stannite-type Cu2HgSnS4, H at an interstitial site (H(i)) / an ML model of the study of a defect (r2SCAN, against HSE06's band edges) (remark: further charges may be stable) / ΔH_f of the defect at E_F = E_VBM + E_g/2 in its most favorable growth limit 1.1 eV
YNbO4 (yttrium niobate) [I41/a], F at an interstitial site (F(i)), defect formation energy minimized over growth conditions / ML-r2SCAN with HSE06 band edges (remark: further charges may be stable) / formation energy (E_F = E_g/2) 1.7 eV
YN (yttrium mononitride) [I41/a], Ca substituting for Y (CaY) / an ML model of the study of a defect (r2SCAN, against HSE06's band edges) (remark: further charges may be stable) / ΔH_f of the defect at E_F = E_VBM + E_g/2 in its most favorable growth limit 1.0 eV
CsK3ZnSb2 [P63/mmc], interstitial H / an ML model of the study of a defect (r2SCAN, against HSE06's band edges) (remark: further charges may be stable) / ΔH_f of the defect at E_F = E_VBM + E_g/2 in its most favorable growth limit 1.1 eV
B1 aluminum nitride, C substituting for N (CN), defect formation energy minimized over growth conditions / ML-r2SCAN with HSE06 band edges (remark: further charges may be stable) / formation energy (E_F = E_g/2) 0.2 eV
MgZnSn2As4 [I-42m], Zn vacancy (VZn), defect formation energy minimized over growth conditions / ML-r2SCAN with HSE06 band edges (remark: further charges may be stable) / formation energy (E_F = E_g/2) 1.9 eV
Ba2Y(CO3)2F3 [Pbcn], F-on-O antisite defect (FO), defect formation energy minimized over growth conditions / ML-r2SCAN with HSE06 band edges (remark: further charges may be stable) / formation energy (E_F = E_g/2) 2.2 eV
Al2SiO5 [Pnnm], Ti on Al's site, in the growth that favours it most / ML-r2SCAN with HSE06 band edges (remark: further charges may be stable) / formation energy (E_F = E_g/2) 0.2 eV
Mg2Sn3O8 [P63mc], Ag at an interstitial site (Ag(i)) / an ML model of the study of a defect (r2SCAN, against HSE06's band edges) (remark: further charges may be stable) / ΔH_f of the defect at E_F = E_VBM + E_g/2 in its most favorable growth limit 1.3 eV
Ba2SiO4 (barium orthosilicate) [Pnma], B substituting for Si (BSi), defect formation energy minimized over growth conditions / ML-r2SCAN with HSE06 band edges (remark: further charges may be stable) / formation energy (E_F = E_g/2) -0.3 eV
Mg8ZnN6 [P63/mcm], Cu on Mg's site / an ML model of the study of a defect (r2SCAN, against HSE06's band edges) (remark: further charges may be stable) / ΔH_f of the defect at E_F = E_VBM + E_g/2 in its most favorable growth limit 2.1 eV
In3Ga5O12 [Ia-3d], Rh at an interstitial site (Rh(i)) / an ML model of the study of a defect (r2SCAN, against HSE06's band edges) (remark: further charges may be stable) / ΔH_f of the defect at E_F = E_VBM + E_g/2 in its most favorable growth limit 2.1 eV
La2O3 [Ia-3], interstitial Li, in the growth that favours it most / ML-r2SCAN with HSE06 band edges (remark: further charges may be stable) / formation energy (E_F = E_g/2) -1.0 eV
Cu2ZnGeSe4 (CZGSe) [I-42m], Co substituting for Cu (CoCu), defect formation energy minimized over growth conditions / ML-r2SCAN with HSE06 band edges (remark: further charges may be stable) / formation energy (E_F = E_g/2) 0.4 eV
Al2WO6 [P-31m], Ni at an interstitial site (Ni(i)) / an ML model of the study of a defect (r2SCAN, against HSE06's band edges, with one trapped carrier's self-interaction removed) (remark: further charges may be stable) / ΔH_f of the defect at E_F = E_VBM + E_g/2 in its most favorable growth limit 0.4 eV
CdMgSn2Sb4 [I-4], Al at an interstitial site (Al(i)) / an ML model of the study of a defect (r2SCAN+rVV10, against HSE06's band edges) (remark: further charges may be stable) / ΔH_f of the defect at E_F = E_VBM + E_g/2 in its most favorable growth limit 2.0 eV